# Learned estimates of DFT results for materials that may not exist

According to ML-r2SCAN+U and HSE06, RbNi3MoAsO9 in C2 has a strongest infrared line of 630 cm-1.
According to ML-r2SCAN and HSE06, Rb7Rh4O19 in P-1 has a strongest infrared line of 765 cm-1.
At the ML-r2SCAN+rVV10 and r2SCAN level, Ba4Zn8In14Se31S2 in R-3c shows a strongest infrared line of 210 cm-1.
According to ML-r²SCAN, Ba3In2(PO4)4 in P21/c has a strongest infrared line of 1031 cm-1.
At the ML-r²SCAN level, NaCa4Cu3SiAsS7 in Pban shows a strongest infrared line of 440 cm-1.
According to ML-r2SCAN+rVV10 and r2SCAN, Cd2Sn2Sb3P in C2 has a strongest infrared line of 302 cm-1.
According to ML-r²SCAN, GaAgHgTe2S4 in I212121 has a strongest infrared line of 265 cm-1.
According to ML-r²SCAN, Cs3TiF7 in P4/mbm has a strongest infrared line of 579 cm-1.
According to ML-r2SCAN+U and HSE06, Ba2NiSe4O10Cl2 in P-1 has a strongest infrared line of 699 cm-1.
At the ML-r2SCAN+U and HSE06 level, RhSiP3O11 in R-3c shows a strongest infrared line of 1024 cm-1.
At the ML-r²SCAN level, CsNi2Ta3O10 in P4/mmm shows a strongest infrared line of 325 cm-1.
According to ML-r2SCAN+rVV10 and r2SCAN, Mg3CdTe4 in P-43m has a strongest infrared line of 248 cm-1.
According to ML-r2SCAN+rVV10 and HSE06, C16H12MnAs2O4 in P-1 has a strongest infrared line of 1331 cm-1.
According to ML-r²SCAN, PrBiHf2O7 in P21 has a strongest infrared line of 296 cm-1.
At the ML-r²SCAN level, ErCr2Ag3GeO11 in P3m1 shows a strongest infrared line of 807 cm-1.
At the ML-r²SCAN level, InGa12RuO20 in C2/m shows a strongest infrared line of 450 cm-1.